ML-r2SCAN predicts that SrIr$_{2}$Al$_{5}$ (space group #71) has a plasma frequency of 4.6 eV.
ML-r2SCAN+rVV10 predicts that 1L BiOBr on an Al (110) electrode has a unrelaxed work of separation of 0.3 J/m².
ML-HSE06 predicts that an O atom occupying a P lattice site in RhSbP (space group #14) (remark: further charges may be stable) has a transition level above valence band (0/-1) of 0.4 eV.
ML-r2SCAN with HSE06's shift predicts that amorphous Sb32As3Se65 (remark: a learned potential made the glass; this method failed a lab check) has an estimated Tauc gap of 1.3 eV.
ML-r2SCAN predicts that La$_{6}$MoO$_{12}$ (space group #148) has a static dielectric constant of 32.
ML-r2SCAN+rVV10 predicts that glassy HfO$_{2}$-In$_{2}$O$_{3}$-ZrO$_{2}$-SnO$_{2}$ (molar ratio 36.5:17.6:32.9:12.9) (remark: a learned potential made the glass) has a density of 7.2 g/cm³.
ML-r2SCAN predicts that a (0001) slab of Zr$_{5}$B$_{4}$ (space group #187) has a work function of 4.2 eV.
ML-r2SCAN predicts that ScNiRhIr (space group #47) has a bulk modulus of 208 GPa.
ML-r2SCAN gives a-SiO$_{2}$/(Y,Sr)O$_{x}$/a-HfO$_{2}$ (Y:Sr = 75:25 in the interlayer) (remark: a learned potential made the glass; this method failed a lab check; the HfO2 is largely crystalline) a threshold shift of -0.64 V.
ML-r2SCAN gives a (40$\bar{3}$) slab of La$_{2}$OsO (space group #12) a work function of 2.6 eV.
ML-HSE06 gives Mg$_{6}$SbAsN$_{2}$ (space group #225) an estimated band gap of 1.7 eV.
ML-r2SCAN with HSE06 band edges predicts that a C atom occupying an O lattice site in aluminum vanadate (space group #2) (remark: further charges may be stable) has a transition level above valence band (0/-1) of 3.3 eV.
ML-HSE06 gives Ba$_{7}$Ga(BO$_{3}$)$_{6}$ (space group #148) an estimated band gap of 0.0 eV.
ML-r2SCAN predicts that a (0001) slab of LiTi$_{2}$O$_{2}$N (space group #194) has a surface energy of 0.8 J/m².
ML-HSE06 predicts that a Zr atom occupying a Ga lattice site in Ga$_{4}$SiO$_{8}$ (space group #12) (remark: further charges may be stable) has a transition level above valence band (0/-1) of 4.6 eV.
ML-r2SCAN+rVV10 predicts that monolayer WSe2 on CoSi2(111) has a unrelaxed work of separation of 0.4 J/m².